Calculated results with some random noise added

Calculations on H at an interstitial site immediately neighbouring Ba substituting for Hf in monoclinic HfO2 with approximate HSE06 (remark: the host may rearrange around Ba_Hf–H_i(+1); the host may rearrange around Ba_Hf(+1); a lower state of Ba_Hf(+1) may be missing) yield a binding energy (positive if they attract) (Fermi level at the host's own trapped hole's level) of -0.04 eV.